formula; theory; remark; density [g/cm³]
a-B-Si-O-N (cation ratio B:Si = 73:27, N/(N+O) = 0.25); ML-r²SCAN+rVV10; a learned potential made the glass; 2.05